compound & space group & functional & cohesion energy [eV/atom] \\
\hline
LaGe2 & P6_3mc, No. 186 & ML-DFT (r2SCAN) & 4.6 \\
Rb2Mn3Te4 & Ibam, No. 72 & ML-r2SCAN+rVV10 & 3.4 \\
Pb22H36I4O8 & P-1, No. 2 & ML-r2SCAN+rVV10 & 3.0 \\
Si3GaSe2 & P6_3/mmc, No. 194 & ML-DFT (r2SCAN) & 4.0 \\
ScAsS & Pnma, No. 62 & ML-r2SCAN+rVV10 & 5.0 \\
ZnGa2SiAs4 & I-4, No. 82 & ML-DFT (r2SCAN) & 3.3 \\
Sb5AuSe4 & Immm & ML-r2SCAN+rVV10 & 3.0 \\
MoB2S4 & P6_3/mmc, No. 194 & ML-r2SCAN+rVV10 & 5.1 \\
Al4Sn3O12 & P-1, No. 2 & ML-r2SCAN+rVV10 & 5.8 \\
C6H8N2Zn4 & P2_1/c, No. 14 & ML-r2SCAN+rVV10 & 4.1 \\
K2ZrF6 & Cmcm, No. 63 & ML-DFT (r2SCAN) & 5.2 \\
K2CuMnH6 & Fm-3m, No. 225 & ML-DFT (r2SCAN) & 2.4 \\